1. Mg$_2$Nb$_2$O$_7$ (space group C2/m): ML-r²SCAN high-frequency relative permittivity 3.65
2. Cs4PoO5 (space group I4): ML-r²SCAN high-frequency relative permittivity 3.30
3. Rb$_3$NbSe$_4$ (space group I-43m): ML-HSEsol high-frequency relative permittivity 3.94
4. Ho$_3$SeSNO (space group C2/m): ML-HSE06 high-frequency relative permittivity 5.62
5. KNa$_{17}$V$_4$Cu$_3$F$_{42}$ (space group C2/m): ML-r²SCAN high-frequency relative permittivity 2.34
6. KScGeTe$_3$ (space group P2$_1$/m): ML-HSE06 high-frequency relative permittivity 8.9
7. Cs$_4$NiPtAs$_4$ (space group Amm2): ML-r²SCAN high-frequency dielectric constant ε$_∞$ (r2SCAN) 7.36
8. SbInO$_4$ (space group P2/c): ML-r²SCAN high-frequency dielectric constant ε$_∞$ (r2SCAN) 4.21
9. K2Na4Co2O5 (space group P1): ML-HSE06 high-frequency relative permittivity 2.96
10. Ag$_2$BeSiTe$_4$ (space group I-4): ML-r2SCANh high-frequency relative permittivity 8.2
11. RaCuO2 (space group Cmcm): ML-PBEsol+U high-frequency relative permittivity 5.75
12. Be$_4$B$_6$O$_{13}$ (space group I-43m): ML-r²SCAN high-frequency dielectric constant ε$_∞$ (r2SCAN) 2.85
13. ZrMo$_2$O$_8$ (space group Pmn2$_1$): ML-HSE06 high-frequency relative permittivity 3.37
14. ordered PtSe$_{0.25}$S$_{0.75}$ (space group I-42m): ML-r²SCAN high-frequency dielectric constant ε$_∞$ (r2SCAN) 13.4
15. Cd$_3$Te$_2$S (space group Cc): ML-HSE06 high-frequency relative permittivity 6.57
16. MnMgF$_4$ (space group P-1): ML-r2SCAN+U and HSE06 high-frequency relative permittivity 2.13
17. GaTiO$_3$ (space group P6$_3$/mmc): ML-r2SCAN+U and HSE06 high-frequency relative permittivity 4.72
18. Hf3MoN6 (space group Ibca): ML-r²SCAN high-frequency dielectric constant ε$_∞$ (r2SCAN) 10.7
19. NaPbSi$_2$O$_6$ (space group C2/c): ML-r2SCAN+U and HSE06 high-frequency relative permittivity 3.40
20. Sr$_3$CaLi$_2$O$_6$ (space group Cm): ML-r2SCAN and HSE06 high-frequency relative permittivity 3.21
21. Tm$_2$MgMnSe$_4$I$_2$ (space group C2/m): ML-r2SCAN+rVV10 and PBEsol+U high-frequency relative permittivity 6.63
22. SrPb3O4 (space group I4/mmm): ML-r²SCAN high-frequency dielectric constant ε$_∞$ (r2SCAN) 5.90
23. C$_{10}$H$_6$ZnN$_4$NiS$_4$ (space group P4$_2$/mmc): ML-r2SCAN+U+rVV10 and HSE06 high-frequency relative permittivity 3.35
24. Zn3Al2Sb2Te3 (space group P6322): ML-r²SCAN high-frequency dielectric constant ε$_∞$ (r2SCAN) 9.6
25. Ag$_2$W$_2$O$_7$ (space group Cmc2$_1$): ML-r²SCAN high-frequency dielectric constant ε$_∞$ (r2SCAN) 5.67
26. Rb6Ti6Fe3Ge3O22 (space group P-1): ML-r2SCAN+U and HSE06 high-frequency relative permittivity 3.51
27. AcScTeO6 (space group P21/m): ML-r²SCAN high-frequency relative permittivity 3.71
28. Mn7CdF20 (space group P21): ML-HSE06 high-frequency relative permittivity 2.71
29. Sr$_2$Ag$_2$TeSF$_2$ (space group R3): ML-r²SCAN high-frequency relative permittivity 5.15
30. U2Fe3Ge6O21 (space group Cc): ML-HSE06, on the structure from r2SCAN+U high-frequency relative permittivity 3.87
31. ZnCdSe2 (space group P-4m2): ML-r2SCAN and r2SCAN+rVV10 high-frequency relative permittivity 6.54
32. Mn$_2$Fe$_3$Ag$_3$Se$_3$O$_{14}$ (space group C2/m): ML-HSE06 high-frequency relative permittivity 4.23